Crystal, Symmetry, System, Functional, Remark, Result
Hf4SnTe5, C2/m, -, ML-r2SCAN+rVV10, -, ω_p 2.86 eV
"amorphous Ti–Zr–O–N (21.8 at.% Ti, 13.9 at.% Zr, 50.2 at.% O and 14.1 at.% N)", -, -, ML-r2SCAN with HSE06's shift, a learned potential made the glass; this method failed a lab check, estimated optical gap E_opt from Tauc extrapolation 3.34 eV
Cl4SeSm2, "I4/mcm, tetragonal", calculated at 300 K, ML-DFT (r2SCAN), -, lattice thermal conductivity without isotope scattering 1.23 W/mK
amorphous GeTeSe (atomic ratio Ge:Te:Se = 37:53:10), -, -, ML-r2SCAN with HSE06's shift, a learned potential made the glass; this method failed a lab check, estimated optical gap E_opt from Tauc extrapolation 0.50 eV
RuSi2Ti2, "P4/mbm, tetragonal", -, ML-DFT (r2SCAN), -, ω_p 2.43 eV
"amorphous Zr–Ta–Ge–B–O (14.2 at.% Zr, 7.6 at.% Ta, 5.9 at.% Ge, 5.3 at.% B and 67.1 at.% O)", -, -, ML-r2SCAN+rVV10, a learned potential made the glass, formation energy per atom -2.98 eV/atom
B6Ta2Y, "Immm, orthorhombic", -, ML-DFT (r2SCAN), -, G 199 GPa
Ru(0001) [P63/mmc]/Cu3Sn(100) [Pmmn] junction, -, -, ML-r2SCAN+rVV10, this method failed a lab check, ideal work of separation 3.84 J m-2